Estimates for ideal, clean interfaces

ML-r2SCAN+rVV10 predicts that Pnma NiSi(001) on P4/mmm MnGa(001) has an interfacial work of separation of 3.7 J/m^2. ML-r2SCAN+rVV10 predicts that Y₂BiO₂(103) deposited on MgAu(100) has an interfacial work of separation of 1.4 J/m^2. ML-r2SCAN+rVV10 predicts that Pm-3m TbMg(100) on Fm-3m NaH(100) (remark: this method failed a lab check: work of separation) has an interfacial work of separation of 0.8 J/m^2. ML-r2SCAN+rVV10 predicts that CoSi₂(111) deposited on Bi₃Se₄(0001) has an interfacial work of separation of 1.2 J/m^2. ML-r2SCAN+rVV10 gives ZrN(100) deposited on NdTe(100) an interfacial work of separation of 1.2 J/m^2. ML-r2SCAN+rVV10 predicts that I41/amd LuVO4(110) on P-31m CaSb2O6(11-20) has an interfacial work of separation of 1.5 J/m^2. ML-r2SCAN+rVV10 predicts that ZrTe(10-11) deposited on MgCl₂(0001) (remark: this method failed a lab check: work of separation) has an interfacial work of separation of 0.4 J/m^2. ML-r2SCAN+rVV10 predicts that NdZn(110) deposited on TiRe(111) has an interfacial work of separation of 3.5 J/m^2. ML-r2SCAN+rVV10 gives a CuZn(110)/HfC(001) (rock salt structure) stack (remark: this method has passed no lab check, and failed one on pairs that react) an interfacial work of separation of 2.2 J/m^2. ML-r2SCAN+rVV10 predicts that a Pb(111)/IrO₂(110) (rutile structure) stack (remark: this method has passed no lab check, and failed one on pairs that react) has an interfacial work of separation of 1.8 J/m^2. ML-r2SCAN+rVV10 gives TaSi₂(10-10) deposited on FeCo(110) an interfacial work of separation of 4 J/m^2. ML-r2SCAN+rVV10 predicts that Ti₂GaN(0001) deposited on hexagonal YSi₂(11-20) has an interfacial work of separation of 3.2 J/m^2. ML-r2SCAN+rVV10 gives P42/mnm MoO2(100) on Pm-3m HfIr3(111) an interfacial work of separation of 2.9 J/m^2. ML-r2SCAN+rVV10 predicts that TaN(10-11) (P-62m) deposited on Ta₂Si(211) has an interfacial work of separation of 4.1 J/m^2. ML-r2SCAN+rVV10 predicts that NiAl(110) deposited on RbSmO₂(10-14) (remark: this method failed a lab check: work of separation) has an interfacial work of separation of 0.8 J/m^2. ML-r2SCAN+rVV10 gives Ta₂C(0001) deposited on La₁₀Si₈O₃(10-10) an interfacial work of separation of 3 J/m^2. ML-r2SCAN+rVV10 gives TaAs(103) deposited on Fe(100) an interfacial work of separation of 3.2 J/m^2. ML-r2SCAN+rVV10 gives Nb₃Au(111) deposited on K(100) an interfacial work of separation of 1.1 J/m^2. ML-r2SCAN+rVV10 gives SrAgP(10-10) deposited on LaCuOSe(100) an interfacial work of separation of 0.7 J/m^2. ML-r2SCAN+rVV10 predicts that I41md NbP(001) on P-3m1 CaMg2Bi2(0001) (remark: this method failed a lab check: work of separation) has an interfacial work of separation of 2 J/m^2. ML-r2SCAN+rVV10 gives Pm-3m TiRu(110) on Fm-3m Cs2SnCl6(110) (remark: this method failed a lab check: work of separation) an interfacial work of separation of 1.2 J/m^2. ML-r2SCAN+rVV10 gives Gd₃BiO₃(100) deposited on SrTiO₃(100) an interfacial work of separation of 1.8 J/m^2. ML-r2SCAN+rVV10 predicts that SrCO₃(101) deposited on BP(100) has an interfacial work of separation of 0.9 J/m^2. ML-r2SCAN+rVV10 predicts that Pnma Cr3C2(100) on Fd-3m Si(110) (remark: this method failed a lab check: work of separation) has an interfacial work of separation of 3.5 J/m^2. ML-r2SCAN+rVV10 gives F-43m InP(100) on P-3m1 SrMg2Bi2(0001) an interfacial work of separation of 1.2 J/m^2. ML-r2SCAN+rVV10 predicts that hexagonal Co(0001) deposited on Mo₃Ga(111) has an interfacial work of separation of 4.3 J/m^2. ML-r2SCAN+rVV10 predicts that BaNiO₃(10-10) deposited on ScPO₄(110) has an interfacial work of separation of 0.5 J/m^2. ML-r2SCAN+rVV10 predicts that a Zr(0001)/TaSi₂(11−21) (C40 structure) stack (remark: this method has passed no lab check, and failed one on pairs that react) has an interfacial work of separation of 4.1 J/m^2. ML-r2SCAN+rVV10 predicts that P-31c Ti3O(0001) on Pm-3m TiRe(111) has an interfacial work of separation of 5.5 J/m^2. ML-r2SCAN+rVV10 gives ZrS₂(0001) deposited on Ba₂ZnN₂(101) an interfacial work of separation of 0.7 J/m^2. ML-r2SCAN+rVV10 gives WTe₂(001) deposited on Ag₂F(01-11) an interfacial work of separation of 0.7 J/m^2. ML-r2SCAN+rVV10 gives MgB₂(10-10) deposited on NiSi(001) an interfacial work of separation of 3.2 J/m^2.